Estimates, from a fitted model

For each compound: ML-estimated mean atomic volume [Å³/atom]; ML-estimated highest phonon frequency [cm⁻¹]; ML-estimated Debye characteristic temperature [kelvin]; ML-estimated formation enthalpy [eV/atom]; ML-estimated bulk modulus [GPa]
CaPCO<sub>4</sub>: 12.62, 1573, 481, -2.48, 61
CuCd<sub>2</sub>Ba<sub>2</sub>P<sub>3</sub>: 24.6, 274, 269, -0.76, 53
BiOCl<sub>0.52</sub>I<sub>0.48</sub>: 21.6, 498, 170, -1.17, 44.2
NbGeAs: 16.82, 297, 423, -0.56, 153
SrRhAl4Si2: 18.43, 426, 427, -0.57, 92
Rh<sub>2</sub>La<sub>2</sub>B: 20.0, 541, 219, -0.67, 98
CuCdGe (Pbcn, orthorhombic): 17.07, 213, 267, 0.00, 87
CaCeRu4: 18.12, 303, 229, -0.19, 148
F<sub>3</sub>Tl<sub>2</sub>S<sub>2</sub>: 21.2, 539, 143, -1.37, 20.8
Ca<sub>5</sub>Ge<sub>12</sub>Ir<sub>19</sub>: 16.53, 285, 288, -0.50, 187
GdRbAs<sub>2</sub>O<sub>7</sub>: 16.17, 948, 303, -2.26, 51
Cs<sub>0.8</sub>Rb<sub>0.2</sub>Au (Pm-3m, cubic): 37.5, 81.1, 113, -0.33, 16.1
Ca<sub>2</sub>Ba<sub>2</sub>Sb<sub>2</sub>O: 30.0, 293, 232, -1.78, 43.6
RuDySr<sub>2</sub>S<sub>6</sub>: 22.0, 397, 282, -1.67, 65
Cu4Co2N4O: 11.20, 796, 322, 0.08, 122
H9Ga3OICl2: 16.95, 2550, 172, -0.50, 9.5
YH<sub>6</sub>Au<sub>3</sub>C<sub>6</sub>N<sub>6</sub>O<sub>3</sub>: 14.45, 3167, 187, -0.22, 17.2
Pd<sub>3</sub>Al<sub>9</sub>Ca<sub>2</sub>: 17.44, 362, 437, -0.62, 99
CsC<sub>6</sub>IO<sub>2</sub>F<sub>4</sub>: 16.71, 1997, 164, -0.96, 10.1
Gd3GaS6: 22.4, 367, 279, -1.99, 75
FeMnH<sub>4</sub>NCl<sub>6</sub> (Pnc2, orthorhombic): 17.51, 1736, 231, -0.95, 20.9
BaTiTl3AsO6: 18.35, 799, 205, -1.93, 43.1
Sr<sub>2</sub>BaP<sub>2</sub>H<sub>4</sub>O<sub>10</sub> (P-1, triclinic): 11.91, 2394, 383, -2.54, 61
WRe<sub>2</sub>Na<sub>2</sub>O<sub>11</sub>: 13.81, 1043, 259, -1.88, 41.4